Estimates, from a fitted model

Columns: ML-estimated formation enthalpy [eV/atom]; ML-estimated room-temperature thermal conductivity [W/m·K]; ML-estimated modulus of compression [GPa]; ML-estimated highest zone-centre phonon frequency [cm⁻¹]; ML-estimated volume per atom [Å³]
Fe3B2O6 = -2.02 4.02 130 1317 9.95
orthorhombic CuH6WO7 (Pbca) = -1.29 2.05 39.3 3400 9.57
La2O13Zr5 = -3.82 2.64 152 760 13.24
Ni0.02Fe2.98O4 = -1.65 6.1 186 626 10.15
Pr4Hf3O12 = -3.86 2.51 165 733 13.91
tetragonal Au2Sb (P4/nmm) = -0.02 26.8 102 152 20.1
cubic phosphorus mononitride (Fm-3m) = 0.26 58 121 629 10.45
Li2Ta2As2S9 = -0.83 1.10 25.7 471 21.2
KMnTe4 = -0.52 0.85 19.0 205 34.2
K2Tl3IrCl15 = -1.03 0.60 11.6 360 28.4
ScS0.2Se0.8I = -1.70 2.11 24.0 338 30.2
GdPt7 = -0.45 25.8 219 218 16.59
cubic AlRh3 (Pm-3m) = -0.52 31.6 220 294 13.70
KMgGa3H12 = -0.10 2.65 12.3 1979 14.07
cubic ZrO3 (Pm-3m) = -2.76 8.9 156 885 11.82
SrAs2O6 = -2.05 7.3 114 753 12.37